Estimated by a model fitted to DFT

crystal; system; method; result
3C-SiC; B_Si-Be_C complex; surrogate HSE06; binding energy (positive if they attract) (B_Si(-1) + Be_C(+1) → B_Si–Be_C(0)) 2.1 eV
monoclinic HfO2; single P atom replacing Hf next to a single Li atom replacing Hf; ML-HSE06; complex binding energy, Li_Hf(-1) + P_Hf(+1) → Li_Hf–P_Hf(0) 1.2 eV